Formula & Space group & Theory & Remark & Highest Γ-point phonon frequency [1/cm] \\
\hline
SrB₂Cl₈ & P3̄m1, #164 & ML-r²SCAN+rVV10 & without LO-TO splitting & 831 \\
CaZn₃C₄O₁₂ & R32, #155 & ML-r2SCAN & without LO-TO splitting & 1489 \\
Tl₂SeBr₄ & P4/mmm, #123 & ML-HSEsol & without LO-TO splitting & 214 \\
SnFr₂Cl₆ & Fm3̄m, #225 & ML-r²SCAN+rVV10 & without LO-TO splitting & 299 \\
TaNaO₃ & P4/mbm, #127 & ML-r2SCAN & without LO-TO splitting & 902 \\
KNa3MoO5 & C2/m & ML-r2SCAN & without LO-TO splitting & 844 \\
CuAlScO₄·H₂O & Pna2₁, #33 & ML-r2SCAN & without LO-TO splitting & 3473 \\
Bi₄Fe₃Al₃Y₂O₁₈ & C2, #5 & ML-r²SCAN+U & without LO-TO splitting & 779 \\
SnSbSe & C2/m, #12 & ML-r²SCAN+rVV10 & without LO-TO splitting & 204 \\
AuNaF₅ & P1̄, #2 & ML-r2SCAN & without LO-TO splitting & 627 \\
Ca3InSe4Br & I4/mcm & ML-r²SCAN+rVV10 & without LO-TO splitting & 275 \\
PtZnF₆ & P1̄, #2 & ML-r2SCAN & without LO-TO splitting & 622 \\
TlAl(CO₃)(OH)₂ & P2₁, #4 & ML-r2SCAN & without LO-TO splitting & 3666 \\
Rb2TcF6 & P-3m1 & ML-r2SCAN & without LO-TO splitting & 600 \\
Al₈Mg₄Zr & I4/mmm, #139 & ML-r2SCAN & without LO-TO splitting & 388 \\
AlInCuNaTe₄ & I4̄, #82 & ML-r²SCAN+rVV10 & without LO-TO splitting & 309 \\
RhRu₂Al₃O₁₀ & P1̄, #2 & ML-r2SCAN & without LO-TO splitting & 780 \\
GaLi₅F₈ & Cmmm, #65 & ML-r2SCAN & without LO-TO splitting & 585 \\
VHf₂Ba₃O₉ & C2/m, #12 & ML-r²SCAN+U & without LO-TO splitting & 801 \\
Au₄Pd₄TaHf₃ & P6₃mc, #186 & ML-r2SCAN & without LO-TO splitting & 190 \\
Na2Ta3TlCo3O12 & Cmc21 & ML-r²SCAN+U & without LO-TO splitting & 865 \\
Cs₄Si₂GeRu & P1, #1 & ML-r2SCAN & without LO-TO splitting & 475 \\
AgGaO2 & P-4m2 & ML-r²SCAN+U & without LO-TO splitting & 686 \\
Na3ScF6 & P21/c & ML-r2SCAN & without LO-TO splitting & 528 \\
AgGaZnF₆ & P312, #149 & ML-r2SCAN & without LO-TO splitting & 515 \\
V₂MgO₄ & I4₁/a, #88 & ML-r²SCAN+U & without LO-TO splitting & 667 \\
Mn₂SrBaTeO₁₀ & C2/m, #12 & ML-r2SCAN & without LO-TO splitting & 766 \\
NiPdTe & P-3m1 & ML-r2SCAN & without LO-TO splitting & 224 \\
HfMnRh2 & Fm-3m & ML-r2SCAN & without LO-TO splitting & 217 \\
LaYS3 & C2 & ML-r2SCAN & without LO-TO splitting & 309 \\
V₂NbO₆ & P4₂/mnm, #136 & ML-r²SCAN+rVV10 & without LO-TO splitting & 790 \\
GdPrBa₂O₆ & C2/m, #12 & ML-r2SCAN & without LO-TO splitting & 701 \\